Every entry in this file is a machine-learned estimate of what the listed functional would return, not a calculated or measured result. Some random noise has been added.

The table lists the ML-HSE06 binding energy (energy released when two neutral defects form a neutral pair) for the nearest-neighbour pair of Sn on the Si sublattice and Fe on the Si sublattice in silicon as -0.2 eV.
The ML-HSE06 vacancy-dopant cluster binding energy (amount by which the neutral cluster lies below all its isolated neutral parts) for a single SSb2V defect in Ge (Fd-3m) is 5.5 eV.
For the defect in Ge (Fd-3m) made by adding one Ni atom in an interstitial position to a vacant site bordered by four Te in substitutional positions, the ML-HSE06 trap binding energy (last interstitial only, all species neutral, positive if trapped) is about 1.37 eV.
For the neutral binding energy (referenced to the two isolated neutral defects, positive if pairing is favoured) of the 1NN complex of one Nb atom in place of a host Ge atom with substitutional Pd on the Ge site in Ge (Fd-3m), ML-HSE06 yields about 1.4 eV.
For the 1NN complex of the F_Si substitutional defect with Al at a site normally held by Si in Si, ML-HSE06 gives the neutral binding energy (referenced to the two isolated neutral defects, positive if pairing is favoured) as 1.8 eV.
System: a complex of one vacancy and three Sb on adjoining lattice sites in Si after capturing an interstitial Pd atom; functional: ML-HSE06; interstitial detachment energy (cost of moving the added interstitial far from the cluster, all species neutral): 2.4 eV.
In the ML-HSE06 description of a single Fe interstitial trapped by a monovacancy with one Zn substituted in its first shell in Si, the interstitial trapping energy (energy before capture minus energy after, neutral charge states throughout) is 2.8 eV.
For a system consisting of a pair of adjacent defects in silicon comprising an interstitial Pt atom and one Au atom in an interstitial position, the ML-HSE06 association energy (energy released on pairing, with all species neutral) is 1.23 eV.
Using ML-HSE06, we find that the sequential binding energy (energy with which the preformed neutral cluster holds one further neutral interstitial) for the complex formed when Cu at an interstitial site joins a vacancy with two Si on neighbouring lattice sites in Ge is 3.7 eV.
Q: What is the ML-HSE06 incremental binding energy (separate cluster and interstitial minus the combined complex, all neutral) for the Sc interstitial attached to a vacancy with two C on neighbouring lattice sites in Si? A: 5.5 eV.
The defect-pair binding energy for the Pd_i defect and the Si_Ge substitutional defect in adjacent positions in the germanium lattice (remark: all defects neutral), according to ML-HSE06, is 0.1 eV.
